Machine-learning estimates, not calculations

According to ML-r2SCAN+rVV10, YRh2(110) grown on FeCo(110) has a work of separation (WoS) of 3.47 J/m².

At the ML-r2SCAN+rVV10 level, InGaSb2(001) [zincblende (100)] grown on Li2AgSb(100) shows a work of separation (WoS) of 1.23 J/m².

At the ML-r2SCAN+rVV10 level, P-6m2 WN(10-12) on F-43m ZnSe(100) (remark: this method failed a lab check: work of separation) shows a work of separation (WoS) of 2.44 J/m².

At the ML-r2SCAN+rVV10 level, SnSb2Te4(0001) grown on Bi2O2S(110) shows a work of separation (WoS) of 0.27 J/m².

According to ML-r2SCAN+rVV10, ZnGa2O4(111) grown on ScAlN2(100) [wurtzite (11-20)] has a work of separation (WoS) of 3.18 J/m².

According to ML-r2SCAN+rVV10, TiNiSn(110) grown on TaRuSb(110) has a work of separation (WoS) of 4.4 J/m².

According to ML-r2SCAN+rVV10, the MgWO4(−111)/Sb(0001) interface (remark: this method failed a lab check: a work of adhesion's change between two substrates) has an interfacial cleavage energy of 0.29 J/m².

At the ML-r2SCAN+rVV10 level, RbBr(110) grown on ZnSnF6(01-12) shows a work of separation (WoS) of 0.33 J/m².

At the ML-r2SCAN+rVV10 level, TbZn(110) grown on ZrS(001) shows a work of separation (WoS) of 1.66 J/m².

According to ML-r2SCAN+rVV10, Pt2B(10-10) grown on LiPb(11-20) has a work of separation (WoS) of 2.01 J/m².

According to ML-r2SCAN+rVV10, Fe(100) grown on ZrTe(11-20) has a work of separation (WoS) of 2.31 J/m².

According to ML-r2SCAN+rVV10, Hf(10-11) grown on Pd2Si(11-21) has a work of separation (WoS) of 3.98 J/m².

At the ML-r2SCAN+rVV10 level, LuIr2(110) grown on HfMo2(110) shows a work of separation (WoS) of 6.33 J/m².

According to ML-r2SCAN+rVV10, Pm-3m CuAu3(100) on Pa-3 CuS2(100) has a work of separation (WoS) of 1.62 J/m².

According to ML-r2SCAN+rVV10, Pnma TiSi(110) on P4/nmm InBi(102) has a work of separation (WoS) of 1.28 J/m².

According to ML-r2SCAN+rVV10, W5Si3(100) grown on Os(10-11) has a work of separation (WoS) of 4.02 J/m².

According to ML-r2SCAN+rVV10, ZnAl2S4(110) grown on Ge(110) has a work of separation (WoS) of 0.89 J/m².

At the ML-r2SCAN+rVV10 level, KTbS2(10-14) grown on BaMg2As2(0001) shows a work of separation (WoS) of 0.83 J/m².

According to ML-r2SCAN+rVV10, HfW2(100) grown on PdSi(011) has a work of separation (WoS) of 4.38 J/m².

At the ML-r2SCAN+rVV10 level, Co2MnGa(110) grown on NaBr(110) (remark: this method failed a lab check: work of separation) shows a work of separation (WoS) of 0.74 J/m².

At the ML-r2SCAN+rVV10 level, SrSn2As2(0001) grown on cubic HfO2(111) (remark: this method failed a lab check: work of separation) shows a work of separation (WoS) of 0.31 J/m².

At the ML-r2SCAN+rVV10 level, Ta2C(10-10) grown on TiIr3(100) shows a work of separation (WoS) of 6.47 J/m².

According to ML-r2SCAN+rVV10, PtCoO2(01-12) grown on Nb2GaC(10-10) has a work of separation (WoS) of 2.24 J/m².

At the ML-r2SCAN+rVV10 level, TaIr3(110) grown on ScSi(010) shows a work of separation (WoS) of 5.19 J/m².